Machine-learning estimates for known or invented materials (not first-principles results)

crystal  symmetry  system  theory  result
MnFeAs2  C2/m  -  ML-r2SCAN  Young's modulus (Y) 118 GPa
cubic AgAl5S8  No. 216  -  ML-r2SCAN  F_vib(600 K) -87 meV per atom
orthorhombic Ga2SrO4  No. 40  (100) slab  ML-r2SCAN  mean of the two principal surface stresses (tension positive) -0.13 N/m
orthorhombic Zr3CoZn  No. 34  -  ML-r2SCAN  density 7.03 g cm⁻³
orthorhombic POBr3  No. 62  -  ML-r²SCAN+rVV10 shifted to the HSE06 gap  direct absorption coefficient at 589 nm 0.0 per μm
orthorhombic Mg3BiTe4  No. 31  -  ML-r²SCAN+rVV10  B 32 GPa
hexagonal RaSr2IrO5  No. 173  -  ML-r2SCAN  33 component of the elastic stiffness tensor in Voigt notation 169 GPa
rhombohedral Cu3NiO6  No. 146  -  ML-r²SCAN+U  DOS spin polarization at E_F 83 %
monoclinic CsKC4N6  No. 15  -  ML-r2SCAN  Θ_D from the first moment of the phonon DOS 1081 K
orthorhombic Mn5Fe3Cu2Sn5  No. 25  -  ML-r2SCAN  formation energy with SOC 0.03 eV atom⁻¹
SrB4O7  Pmn21  -  ML-r2SCAN  electron effective mass along [001] 1.39 m0
monoclinic Ir5AuMn4  No. 12  -  ML-r2SCAN  formation energy with SOC -0.26 eV atom⁻¹
orthorhombic In2PbP2  No. 63  -  ML-r2SCAN  volume per atom 25.1 Å^3/atom
tetragonal MnIrNiGa  No. 119  -  ML-r2SCAN  dip reflectance 54.5 %
trigonal TlGaVCl6  No. 163  -  ML-r²SCAN+U shifted to the HSE06 gap  n_c(589 nm) 1.87
monoclinic YSc2O4  No. 15  -  ML-PBEsol+U  ΣI_IR 7228 km/mol